Machine-learning estimates, not calculations

Calculations on Pm-3m LaSn3(110) on P21/c Ca3WO6(10-1) with surrogate r2SCAN+rVV10 (remark: this method failed a lab check: work of separation) yield a work of separation of 1.16 J/m².

Calculations on Cmcm ZrSi2(010) on C2/m NbTe2(10-1) with surrogate r2SCAN+rVV10 yield a work of separation of 1.51 J/m².

Calculations on a CrO2 (100)/MoP (10-11) junction with surrogate r2SCAN+rVV10 yield a work of separation of 2.51 J/m².

With surrogate r2SCAN+rVV10, we obtain for a LaSn3 (100)/TaS2 (0001) junction a work of separation of 1.73 J/m².

Calculations on a V3Sb (100)/cubic PbTiO3 (100) junction with surrogate r2SCAN+rVV10 (remark: this method failed a lab check: work of separation) yield a work of separation of 2.54 J/m².

With surrogate r2SCAN+rVV10, we obtain for Pm-3m LiTl(100) on P63mc CdS(11-20) (remark: this method failed a lab check: work of separation) a work of separation of 1 J/m².

Calculations on a BAs (110)/Ca3BiN (110) junction with surrogate r2SCAN+rVV10 yield a work of separation of 0.98 J/m².

Calculations on a La10Si8O3 (10-10)/HfN (100) junction with surrogate r2SCAN+rVV10 yield a work of separation of 1.61 J/m².

With surrogate r2SCAN+rVV10, we obtain for an YMg (100)/Xe (100) junction (remark: this method failed a lab check: work of separation) a work of separation of 0.19 J/m².

Calculations on a RhTe (10-10)/RbO (011) junction with surrogate r2SCAN+rVV10 (remark: this method failed a lab check: work of separation) yield a work of separation of 0.34 J/m².

With surrogate r2SCAN+rVV10, we obtain for P63/mmc Hf(10-10) on I41/amd WB(001) a work of separation of 4.93 J/m².

Calculations on P-3m1 Co2AlSi2(0001) on R-3m SrZrN2(10-14) with surrogate r2SCAN+rVV10 (remark: this method failed a lab check: work of separation) yield a work of separation of 1.63 J/m².

With surrogate r2SCAN+rVV10, we obtain for a LaBO3 (011)/MgBe2N2 (0001) junction a work of separation of 0.71 J/m².

With surrogate r2SCAN+rVV10, we obtain for a ScAuSn (110)/MgH2 (110) junction a work of separation of 1.26 J/m².

With surrogate r2SCAN+rVV10, we obtain for a hexagonal Co (10-11)/Nb5Ge3 (110) junction a work of separation of 4.2 J/m².

Calculations on a HoTe (100)/LaOCl (001) junction with surrogate r2SCAN+rVV10 (remark: this method failed a lab check: work of separation) yield a work of separation of 0.64 J/m².

Calculations on a Nb5Se4 (100)/Y2BiO2 (103) junction with surrogate r2SCAN+rVV10 yield a work of separation of 0.56 J/m².

Calculations on a Ti3SiC2 (0001)/BaMoO4 (101) junction with surrogate r2SCAN+rVV10 (remark: this method failed a lab check: work of separation) yield a work of separation of 2.02 J/m².

Calculations on an YbHg (100)/TiAlN2 (001) [rock salt (100)] junction with surrogate r2SCAN+rVV10 yield a work of separation of 1.72 J/m².

With surrogate r2SCAN+rVV10, we obtain for a PtCoO2 (01-12)/AlN (10-10) junction (remark: this method failed a lab check: work of separation) a work of separation of 1.91 J/m².

Calculations on a ZrNi3 (0001)/Au (100) junction with surrogate r2SCAN+rVV10 yield a work of separation of 3.36 J/m².

Calculations on a VRh3 (111)/CoGa (111) junction with surrogate r2SCAN+rVV10 yield a work of separation of 4.41 J/m².

With surrogate r2SCAN+rVV10, we obtain for a Mg (0001)/Cu2WS4 (001) junction (remark: this method failed a lab check: work of separation) a work of separation of 0.46 J/m².

With surrogate r2SCAN+rVV10, we obtain for a Bi4Se3 (0001)/Ni2Ge (101) junction a work of separation of 1.25 J/m².